Surrogate-model predictions

Mn2Au(001) [I4/mmm] deposited on Nb2AlC(10-10) [P63/mmc]
functional: estimated r2SCAN+rVV10
work of separation: 2.79 J/m²

Fm-3m Au(111) on Pnnm CaCl2(100)
functional: estimated r2SCAN+rVV10
remark: this method failed a lab check: work of separation
work of separation: 0.33 J/m²

Pm-3m FeNi3(100) on Pca21 HfO2(100)
functional: estimated r2SCAN+rVV10
remark: this method failed a lab check: work of separation
work of separation: 2.31 J/m²

Fm-3m TiN(100) on Pmc21 ScAlN2(110) [wurtzite (10-10)]
functional: estimated r2SCAN+rVV10
remark: this method failed a lab check: work of separation
work of separation: 1.51 J/m²